Machine-learning estimates, not calculations

Formula & Method & Remark & Work of separation per unit area [J m⁻²] \\
\hline
hexagonal Pd$_2$Si (11$\bar{2}$1)/hexagonal TaB$_2$ (0001) stack & estimated r2SCAN+rVV10 & - & 4.02 \\
orthorhombic ScSi (010)/ε-GaSe (0001) stack & estimated r2SCAN+rVV10 & this method failed a lab check: work of separation & 0.72 \\